Estimates from a network trained on simulations for real and hypothetical materials.

[ML-r2SCAN meta-GGA] crystalline Zr₃AlN₄/Al₂O₃ interface, with 4.5 interfacial O atoms per nm² (remark: a learned potential made the glass; this method failed a lab check): Φm,eff = 4.1 eV
[ML-r2SCAN meta-GGA] crystalline HfTl/ZrO₂ interface, with 4.5 interfacial O atoms per nm² (remark: a learned potential made the glass; this method failed a lab check): Φm,eff = 3.6 eV
[ML-r2SCAN meta-GGA] Ta3Ti on amorphous SiO2 (remark: a learned potential made the glass; this method failed a lab check): Φm,eff = 3.9 eV
[ML-r2SCAN meta-GGA] crystalline ZrPt/Al₂O₃ interface, with 7 interfacial O atoms per nm² (remark: a learned potential made the glass; this method failed a lab check): Φm,eff = 4.3 eV
[ML-r2SCAN meta-GGA] crystalline NbMgN₂/ZrO₂ interface, with 4.5 interfacial O atoms per nm² (remark: a learned potential made the glass; this method failed a lab check): Φm,eff = 4.4 eV
[ML-r2SCAN meta-GGA] crystalline HfTiN₂/Al₂O₃ interface, with 4.5 interfacial O atoms per nm² (remark: a learned potential made the glass; this method failed a lab check): Φm,eff = 4.9 eV
[ML-r2SCAN meta-GGA] Rh₃Pd/ZrO₂ interface (remark: a learned potential made the glass; this method failed a lab check): Φm,eff = 4.8 eV
[ML-r2SCAN meta-GGA] TaRu/HfSiO₄ interface, with 7 interfacial O atoms per nm² (remark: a learned potential made the glass; this method failed a lab check): Φm,eff = 4.9 eV
[ML-r2SCAN meta-GGA] Ti₃Sr/Al₂O₃ interface (remark: a learned potential made the glass; this method failed a lab check): Φm,eff = 3.2 eV
[ML-r2SCAN meta-GGA] crystalline Ta3RuN4 on amorphous Al2O3 (remark: a learned potential made the glass; this method failed a lab check): Φm,eff = 5.1 eV
[ML-r2SCAN meta-GGA] Ca₃Ti/Al₂O₃ interface, with 7 interfacial O atoms per nm² (remark: a learned potential made the glass; this method failed a lab check): Φm,eff = 3.2 eV
[ML-r2SCAN meta-GGA] La₃Au/SiO₂ interface (remark: a learned potential made the glass; this method failed a lab check): Φm,eff = 3.1 eV
[ML-r2SCAN meta-GGA] crystalline Zr₃TaN₄/Al₂O₃ interface, with 2 interfacial O atoms per nm² (remark: a learned potential made the glass; this method failed a lab check): Φm,eff = 4.1 eV
[ML-r2SCAN meta-GGA] crystalline NbCoC2 on amorphous HfSiO4 (remark: a learned potential made the glass; this method failed a lab check): Φm,eff = 4.7 eV
[ML-r2SCAN meta-GGA] crystalline BaW/Al₂O₃ interface (remark: a learned potential made the glass; this method failed a lab check): Φm,eff = 3.2 eV
[ML-r2SCAN meta-GGA] ZrAu/Al₂O₃ interface (remark: a learned potential made the glass; this method failed a lab check): Φm,eff = 3.9 eV